Estimates for ideal, clean interfaces

According to ML-estimated r2SCAN+rVV10, TiAlN2(001) [rock salt (100)] grown on NbRu(101) has a work of separation W_sep of 3.9 J/m². According to ML-estimated r2SCAN+rVV10, P63/mmc BaNiO3(10-10) on P63mc BeO(0001)A has a work of separation W_sep of 0.9 J/m². At the ML-estimated r2SCAN+rVV10 level, Ti(10-10) grown on ScNi2(111) shows a work of separation W_sep of 5 J/m². At the ML-estimated r2SCAN+rVV10 level, TiSe2(0001) grown on Ca(100) shows a work of separation W_sep of 2 J/m². According to ML-estimated r2SCAN+rVV10, Ta2B(101) grown on Cd(0001) has a work of separation W_sep of 2.4 J/m². At the ML-estimated r2SCAN+rVV10 level, LaCuO3(11-20) grown on BaSiN2(010) (remark: this method failed a lab check: work of separation) shows a work of separation W_sep of 1.3 J/m². At the ML-estimated r2SCAN+rVV10 level, P4/mbm Nb3Si2(100) on Fm-3m RbBr(110) (remark: this method failed a lab check: work of separation) shows a work of separation W_sep of 0.9 J/m². At the ML-estimated r2SCAN+rVV10 level, CuSe2(101) grown on TbAs(100) shows a work of separation W_sep of 0.7 J/m². According to ML-estimated r2SCAN+rVV10, AlTi4N3(0001) grown on Ni3C(01-12) has a work of separation W_sep of 5.2 J/m². At the ML-estimated r2SCAN+rVV10 level, VTc(111) grown on cubic ZnS(110) (remark: this method failed a lab check: work of separation) shows a work of separation W_sep of 2.4 J/m². At the ML-estimated r2SCAN+rVV10 level, YSi(001) grown on LaMg3(100) shows a work of separation W_sep of 1.9 J/m². At the ML-estimated r2SCAN+rVV10 level, I41md TaAs(001) on F-43m GaSb(110) (remark: this method failed a lab check: work of separation) shows a work of separation W_sep of 2.6 J/m². According to ML-estimated r2SCAN+rVV10, MnIr(110) grown on Ni2Ge(100) has a work of separation W_sep of 3.8 J/m². According to ML-estimated r2SCAN+rVV10, P21/c Pd7Se2(001) on Cmcm Pd3Te2(010) has a work of separation W_sep of 2.2 J/m². According to ML-estimated r2SCAN+rVV10, Sr3Sn2O7(100) grown on RbN3(112) has a work of separation W_sep of 0.5 J/m². According to ML-estimated r2SCAN+rVV10, AlSb(111)B grown on GeSe(100) has a work of separation W_sep of 0.6 J/m². According to ML-estimated r2SCAN+rVV10, NdCd(110) grown on GdGaO3(001) (remark: this method failed a lab check: work of separation) has a work of separation W_sep of 2 J/m². According to ML-estimated r2SCAN+rVV10, P42/mnm TaO2(100) on P63/mmc Ru(0001) has a work of separation W_sep of 2.1 J/m². According to ML-estimated r2SCAN+rVV10, Pd2Ge(11-21) grown on RuAl(100) has a work of separation W_sep of 4.1 J/m². According to ML-estimated r2SCAN+rVV10, Ni(111)/TaN(110) (rock salt type) (remark: this method has passed no lab check, and failed one on pairs that react) has a work of separation W_sep of 4 J/m². At the ML-estimated r2SCAN+rVV10 level, V3Si(111) grown on Ge(111) (remark: this method failed a lab check: work of separation) shows a work of separation W_sep of 3.6 J/m². According to ML-estimated r2SCAN+rVV10, LiGa(111) grown on K(111) has a work of separation W_sep of 0.5 J/m². According to ML-estimated r2SCAN+rVV10, Sr3V2O8(0001) grown on CaPtF6(01-12) has a work of separation W_sep of 0.4 J/m². At the ML-estimated r2SCAN+rVV10 level, P42/mnm IrO2(100) on F-43m CdTe(110) (remark: this method failed a lab check: work of separation) shows a work of separation W_sep of 1.2 J/m². According to ML-estimated r2SCAN+rVV10, WC(10-10) grown on AlGaAs2(100) [zincblende (110)] (remark: this method failed a lab check: work of separation) has a work of separation W_sep of 2 J/m². At the ML-estimated r2SCAN+rVV10 level, Au(100) grown on PtTe(0001) shows a work of separation W_sep of 1.2 J/m². At the ML-estimated r2SCAN+rVV10 level, P63/mmc Ti(0001) on I4/mcm CuAl2(110) shows a work of separation W_sep of 3.6 J/m². According to ML-estimated r2SCAN+rVV10, WSi2(101) grown on Hf3Te2(001) has a work of separation W_sep of 0.5 J/m². At the ML-estimated r2SCAN+rVV10 level, Pt(100) grown on IrGe(001) shows a work of separation W_sep of 3.8 J/m². According to ML-estimated r2SCAN+rVV10, CoPt(001) grown on MoGe2(101) has a work of separation W_sep of 3.8 J/m². At the ML-estimated r2SCAN+rVV10 level, CrO2(110) grown on Ag2BaSnS4(010) (remark: this method failed a lab check: work of separation) shows a work of separation W_sep of 0.7 J/m². According to ML-estimated r2SCAN+rVV10, AuSn4(110) grown on SrMg2Bi2(10-11) (remark: this method failed a lab check: work of separation) has a work of separation W_sep of 0.6 J/m².